Estimates, from a fitted model

# ML-estimated electrical resistivity [μΩ cm]
cubic V4Cu2O [Fd-3m], 111
LaIrIn, 87
ZrNiTi, 149
GdAl4, 42.5
BaFe1.6Co0.4As2, 309
tetragonal TmCo2Si2 [I4/mmm], 27.7
CaZn3Ge, 28.8
Fe3Si2, 133
TbZrPd4Ge2, 123
monoclinic Ce4TiNi2Ge4 [C2/m], 173
La0.95Ca0.05, 98
CaZnGe, 77
CaGe5, 99
CoSi4Ni3Pb3, 40.1
NdAl1.55Si0.45, 65
Ti2Ge, 51